a-Ge₃₆Se₂₈As₂₇Te₉ by ML-r2SCAN with HSE06's shift (remark: a learned potential made the glass; this method failed a lab check) -> estimated Tauc band gap 0.7 eV
CaSi(BO₃)₂ [R-3, No. 148], Li at the Ca position (Li_Ca) by ML-DD-RSH-CAM (remark: further charges may be stable) -> acceptor ionization energy (0/-1) 2.6 eV
SrGaAsSe [Cmc21] by ML-DFT (r2SCAN) -> ε_s 14
Fm-3m VN(100) deposited on Pca2₁ PtGeSe(100), lattice match 2 by ML-r2SCAN+rVV10 with HSE06 band edges (remark: this method failed a lab check) -> Schottky barrier height for electrons 0.3 eV
SrYAgSe3 [P21/m], at 300 K by ML-r2SCAN+rVV10 -> κ_lat without phonon-isotope scattering 1.4 W/(m·K)
ferroelectric orthorhombic hafnium oxide, Nb at the Hf position (Nb_Hf) by ML-DD-RSH-CAM (remark: further charges may be stable) -> acceptor ionization energy (0/-1) 4.8 eV
Y2Zn2Te [I4/m] by ML-r2SCAN+rVV10 -> estimated band gap E_g 0.0 eV
AlAs(001)/Fe₃Ge interface by ML-r2SCAN with HSE06 band edges (remark: this method failed a lab check) -> Schottky barrier height for electrons 0.9 eV
a-Al₅₉N₄₁ (2.385 g/cc) by ML-r2SCAN+rVV10 (remark: a learned potential made the glass) -> modulus of elasticity 224 GPa
Al(111)/monolayer PtS₂ by ML-r2SCAN+rVV10 -> unrelaxed work of adhesion 0.8 J m⁻²
Li₂GeN₂(101) surface [I-42d, No. 122], from the bulk band edges by ML-DFT (r2SCAN) -> IP 4.2 eV
InₓGa₁₋ₓAs (x = 0.5)/GaAs heterojunction (substrate: InP(001)) by ML-HSE06+SOC (remark: this method failed a lab check) -> conduction-band offset (second layer minus the first layer) 0.2 eV
amorphous Ga65Ag26Hf9 oxide by ML-r2SCAN+rVV10 (remark: a learned potential made the glass) -> modulus of elasticity 96 GPa
amorphous Ti53Si47 oxynitride with 35% N by ML-DFT (r2SCAN) (remark: a learned potential made the glass) -> estimated E_gap (incl. tail states) 1.9 eV
Tb5O4(TeO3)2Cl3 [C2/m] by ML-hybrid DFT (HSE06) -> optical permittivity ε_opt 3.7
a-La₂O₃-SiO₂-Y₂O₃ (molar ratio 40.8:46.2:13.1) by ML-DFT (r2SCAN) (remark: a learned potential made the glass) -> ΔE_form -3.5 eV atom⁻¹
K₃AuTe [Pnma, No. 62] by ML-hybrid DFT (HSE06) -> estimated band gap E_g 2.5 eV
double perovskite La₂MgPtO₆, La-on-Pt antisite (La_Pt), in the growth that favours it most by ML-r2SCAN with HSE06 band edges (remark: further charges may be stable) -> formation energy (E_F = E_g/2) 2.2 eV
amorphous Mo50In30Ge10Ga10 oxide by ML-r2SCAN+rVV10 (remark: a learned potential made the glass) -> modulus of elasticity 58 GPa
a-Te₄₇Sb₃₂S₁₅Ge₆ by ML-r2SCAN+rVV10 (remark: a learned potential made the glass) -> per-atom formation energy 0.0 eV atom⁻¹
Mo₅W₂(11-20) surface [R-3m, No. 166] by ML-r2SCAN+rVV10 -> vacuum work function 4.8 eV
NiPa2O6 [Pbcn], Ni and Pa on each other's sites, charge: 0 by ML-DFT (r2SCAN) -> total energy change on exchanging the positions of two nearby atoms 2.2 eV
Pt(111) on YTaO4(010) (M′-fergusonite structure) by ML-r2SCAN+rVV10 with HSE06 band edges -> Schottky barrier height for electrons 1.9 eV
MgGaON [Pca2₁, No. 29] by ML-DFT (r2SCAN) -> effective mass of holes 1.7 mₑ
ZnSnS₃ [P2₁/m, No. 11] by ML-r2SCAN+rVV10 -> Tr(κ_L)/3 of the isotopically pure material at 300 K (BTE, r2SCAN functional) 5 W/(m·K)
Rb₄Na₂Ge₃O₉ [P2/c, No. 13], Cl at the O position (Cl_O) by ML-DD-RSH-CAM (remark: further charges may be stable) -> (+1/0) charge transition level above the VBM 5.6 eV
a-Ge₅₃Se₂₉Te₁₈ by ML-r2SCAN+rVV10 (remark: a learned potential made the glass) -> per-atom formation energy 0.0 eV atom⁻¹
crystalline Al₃WN₄/a-ZrO₂ interface by ML-DFT (r2SCAN) (remark: a learned potential made the glass; this method failed a lab check) -> eWF 3.7 eV
Rb6V3Cu6BiSe12S3 [Pmma] by ML-hybrid DFT (HSE06) -> optical permittivity ε_opt 5.3
ordered Ba₁.₅Ca₁.₅Al₄O₉ [Pc, No. 7] by ML-hybrid DFT (HSE06) -> optical permittivity ε_opt 2.8
R-3c AlF₃(01-12) with a P4₂/mnm TiO₂(100) overlayer by ML-r2SCAN+rVV10 with HSE06 band edges -> valence-band offset (film minus the substrate) 2.9 eV
In3Ir [Pnma], (010) surface by ML-RPBE -> RPBE adsorption energy of N 1.0 eV